Estimates from a network trained on simulations for materials that may not exist:

ML-r2SCAN meta-GGA gives SrAg$_{6}$Ga$_{2}$ (space group P4/mmm, #123) an ε$_{2}$ at 633 nm of 11.6.
ML-r2SCAN meta-GGA predicts that Sc$_{4}$Rh$_{2}$Au (space group R$\bar{3}$m, #166) has an ε$_{2}$ at 633 nm of 14.9.
ML-r2SCAN meta-GGA predicts that WIrAl (space group F$\bar{4}$3m, #216) has an ε$_{2}$ at 633 nm of 27.3.
ML-r2SCAN meta-GGA gives Fe$_{2}$AuSn (space group Fm$\bar{3}$m, #225) an ε$_{2}$ at 633 nm of 15.9.
ML-r2SCAN meta-GGA predicts that NdCoGe$_{2}$Ir (space group Imma, #74) has an ε$_{2}$ at 633 nm of 15.3.
ML-r2SCAN+rVV10 gives Co$_{3}$MnSe$_{4}$ (space group P2/m, #10) an ε$_{2}$ at 633 nm of 13.1.
ML-r2SCAN meta-GGA predicts that NiV$_{4}$Ga (space group Cmmm, #65) has an ε$_{2}$ at 633 nm of 26.9.
ML-r2SCAN meta-GGA gives SrYInGaNi (space group Cm, #8) an ε$_{2}$ at 633 nm of 17.1.
ML-r2SCAN meta-GGA gives Tl$_{2}$SrPd$_{2}$ (space group Immm, #71) an ε$_{2}$ at 633 nm of 13.4.
ML-r2SCAN meta-GGA gives Hf4GaSi (space group P4/mcc) an ε$_{2}$ at 633 nm of 15.6.
ML-r2SCAN meta-GGA predicts that HfCuZn (space group P4/nmm, #129) has an ε$_{2}$ at 633 nm of 22.4.
ML-r2SCAN meta-GGA gives RhV$_{3}$Fe$_{4}$ (space group P4/mmm, #123) an ε$_{2}$ at 633 nm of 21.9.
ML-r2SCAN meta-GGA predicts that Tm$_{3}$GaCo$_{5}$S$_{5}$ (space group Cmmm, #65) has an ε$_{2}$ at 633 nm of 13.9.
ML-r2SCAN meta-GGA gives Y$_{2}$Pt$_{7}$CuSi$_{3}$ (space group I$\bar{4}$m2, #119) an ε$_{2}$ at 633 nm of 22.6.
ML-r2SCAN meta-GGA gives TmPt$_{3}$Sn$_{2}$ (space group P4$_{2}$/n, #86) an ε$_{2}$ at 633 nm of 18.7.
ML-r2SCAN meta-GGA gives Sr2Ca2MnAl4Zn2Cu7 (space group Amm2) an ε$_{2}$ at 633 nm of 14.8.
ML-r2SCAN meta-GGA predicts that Ta$_{2}$FePd (space group I4/mmm, #139) has an ε$_{2}$ at 633 nm of 24.0.
ML-r2SCAN meta-GGA gives ZrZnGa (space group P6$_{3}$/mmc, #194) an ε$_{2}$ at 633 nm of 18.1.
ML-r2SCAN meta-GGA gives Sr$_{2}$MoBi (space group P2$_{1}$/m, #11) an ε$_{2}$ at 633 nm of 13.2.
ML-r2SCAN meta-GGA predicts that MoCo (space group Pm$\bar{3}$m, #221) has an ε$_{2}$ at 633 nm of 33.9.
ML-r2SCAN meta-GGA gives Y$_{6}$V$_{2}$CrCu$_{9}$ (space group P3m1, #156) an ε$_{2}$ at 633 nm of 15.3.
ML-r2SCAN+rVV10 gives Ca$_{2}$TaGa (space group R3m, #160) an ε$_{2}$ at 633 nm of 13.5.
ML-r2SCAN meta-GGA predicts that ZrB$_{13}$ (space group P6$_{3}$/m, #176) has an ε$_{2}$ at 633 nm of 5.2.
ML-r2SCAN meta-GGA gives HfAgZn$_{2}$ (space group P4/mmm, #123) an ε$_{2}$ at 633 nm of 11.3.
ML-r2SCAN+rVV10 gives Ca$_{2}$IrN (space group R3m, #160) an ε$_{2}$ at 633 nm of 6.3.
ML-r2SCAN meta-GGA gives LaSrMg$_{2}$ (space group P4/mmm, #123) an ε$_{2}$ at 633 nm of 13.5.
ML-r2SCAN meta-GGA predicts that Hf$_{2}$Cu$_{3}$ (space group P$\bar{1}$, #2) has an ε$_{2}$ at 633 nm of 19.8.
ML-r2SCAN meta-GGA gives YLaAl$_{2}$ (space group Amm2, #38) an ε$_{2}$ at 633 nm of 18.3.
ML-r2SCAN+rVV10 gives La$_{7}$Ge$_{2}$IrRh$_{4}$ (space group Pm, #6) an ε$_{2}$ at 633 nm of 21.6.
ML-r2SCAN meta-GGA gives Yb$_{3}$Ta$_{3}$Pt$_{2}$PbAu$_{3}$ (space group P4mm, #99) an ε$_{2}$ at 633 nm of 19.4.
ML-r2SCAN meta-GGA gives Sr$_{9}$Ga$_{13}$Cu$_{13}$Ni$_{3}$ (space group Fd$\bar{3}$m, #227) an ε$_{2}$ at 633 nm of 17.7.
ML-r2SCAN meta-GGA predicts that Cu$_{2}$Zn$_{6}$Pt (space group C2/m, #12) has an ε$_{2}$ at 633 nm of 17.9.